Machine-learning estimates, not calculations

The Mg_C-Pt_C complex in C (Fd-3m) was studied in ML-HSE06 (remark: shallow levels aren't counted), where its +2/+1 charge-state transition energy above the VBM equals 0.42 eV.

The Cu interstitial adjacent to an interstitial Cu atom in c-Si was studied in estimated HSE06 (remark: shallow levels aren't counted), where its ε(+1/0) above the valence band maximum equals 0.67 eV.

A nearest-neighbor pair of a vacant silicon site and the nitrogen vacancy in beta-Si3N4 was studied in ML-HSE06 (remark: shallow levels aren't counted), where its transition level above valence band (+2/+1) equals 0.53 eV.

The Cr_i-O_i pair in wurtzite GaN was studied in ML-predicted HSE06 (remark: shallow levels aren't counted), where its ε(+1/0) above the valence band maximum equals 2.01 eV.

Within ML-HSE06, In at a site normally held by Ge immediately neighbouring Pt occupying one Ge site in diamond-cubic Ge (Fd-3m) (remark: shallow levels aren't counted) is found to have a ε(0/-1) referenced to the valence band edge of 0.32 eV.

Be on Si's site next to interstitial N in 3C-SiC (F-43m) was studied in surrogate HSE06 (remark: shallow levels aren't counted), where its transition level for +2/+1 relative to the VBM equals 0.09 eV.

Nickel at a molybdenum site paired with a H_i interstitial in 2H-MoS2 was studied in ML-HSE06 (remark: shallow levels aren't counted), where its transition level above valence band (0/-1) equals 0.51 eV.

The Na-on-Hf substitution and a single Ti atom replacing Hf side by side in Hf0.5Zr0.5O2 in hafnia's polar orthorhombic form, with Hf and Zr in alternate (001) planes was studied in ML-HSE06 (remark: shallow levels aren't counted), where its position of the +1/0 level above the VBM equals 0.73 eV.